amorphous HfO2-Y2O3-SiO2 (molar ratio 84.2:9.3:6.6)
functional: ML-r2SCAN with HSE06's shift
remark: a learned potential made the glass; this method failed a lab check
predicted Tauc band gap: 5.6 eV